Machine-learning estimates, not calculations

LaRh(010)/Rb2Se3(110) junction by ML-predicted r²SCAN+rVV10 (remark: this method failed a lab check: work of separation) => ideal work of separation 1.7 J/m^2
HfH2(112)/BaHI(001) junction by ML-predicted r²SCAN+rVV10 (remark: this method failed a lab check: work of separation) => ideal work of separation 0.42 J/m^2
HfH2(112)/BaBr2(001) junction by ML-predicted r²SCAN+rVV10 (remark: this method failed a lab check: work of separation) => ideal work of separation 0.65 J/m^2
PaN(111)/LaGa2(0001) junction by ML-predicted r²SCAN+rVV10 => ideal work of separation 3.07 J/m^2
Cu3Sn(001)/ZrNi3(10-10) junction by ML-predicted r²SCAN+rVV10 => ideal work of separation 3.46 J/m^2
CaS(100)/MgGeAs2(100) junction by ML-predicted r²SCAN+rVV10 => ideal work of separation 0.71 J/m^2
hexagonal La(0001)/Ni3Si(111) junction by ML-predicted r²SCAN+rVV10 => ideal work of separation 3.2 J/m^2
P42/mnm RuO2(110) on Fd-3m YNi2(100) by ML-predicted r²SCAN+rVV10 => ideal work of separation 3.61 J/m^2
CuTe(001)/Mg2V2O7(010) junction by ML-predicted r²SCAN+rVV10 (remark: this method failed a lab check: work of separation) => ideal work of separation 0.32 J/m^2
Hf2Ge(101)/RuAs2(010) junction by ML-predicted r²SCAN+rVV10 (remark: this method failed a lab check: work of separation) => ideal work of separation 2.73 J/m^2
NaHoS2(0001)/Th2N2Te(101) junction by ML-predicted r²SCAN+rVV10 => ideal work of separation 1.26 J/m^2
MgCu2(110)/LaBi(100) junction by ML-predicted r²SCAN+rVV10 => ideal work of separation 1.59 J/m^2
YGe(001)/ZrSe3(001) junction by ML-predicted r²SCAN+rVV10 (remark: this method failed a lab check: work of separation) => ideal work of separation 1.17 J/m^2
ZrSi(010)/Sn(100) junction by ML-predicted r²SCAN+rVV10 => ideal work of separation 1.45 J/m^2
Sc3InN(110)/InTe(100) junction by ML-predicted r²SCAN+rVV10 => ideal work of separation 1.91 J/m^2
I4/mmm Mn2Au(001) on Fm-3m KBr(110) by ML-predicted r²SCAN+rVV10 (remark: this method failed a lab check: work of separation) => ideal work of separation 0.45 J/m^2